However they are worded, all statements below give machine-learned estimates of the named method's results, not calculations or measurements. Some random noise has been added.

Using surrogate HSE06, we find that the pairwise binding energy for N substituting for Ge and one C atom in place of a host Ge atom in adjacent positions in the Ge (Fd-3m) lattice (remark: all defects neutral) is about 0.3 eV.
Note on the nearest-neighbour configuration of W at an interstitial site and Mg on the Ge sublattice in Ge (Fd-3m): pairing energy (isolated neutral defects minus neutral pair, positive if bound) with surrogate HSE06 is about 2.0 eV.
Property: sequential binding energy (energy with which the preformed neutral cluster holds one further neutral interstitial); system: the complex formed when the Ni_i defect joins a vacancy whose nearest neighbours include four Be in silicon; surrogate HSE06 value: 1.9 eV.
In surrogate HSE06, the neutral-pair binding energy (positive when the pair is more stable than its separate neutral parts) associated with Au at a site normally held by Ge immediately neighbouring an interstitial vanadium atom in SiGe, ordered as zinc blende (the real alloy is random) is 1.98 eV.
As for Mg occupying one Ge site next to Ni at an interstitial site in germanium (remark: all defects neutral), the pair binding energy with surrogate HSE06 comes out at about 1.9 eV.
